Output of a DFT surrogate for materials that may not exist (not calculations)

Se3Sn [No. 123] by ML-r2SCAN+rVV10, from the Fermi surface -> directionally averaged Drude plasma energy 6.11 eV
Ca2Ge4Ni3Ru [No. 115] by ML-r²SCAN -> plasma frequency 4.03 eV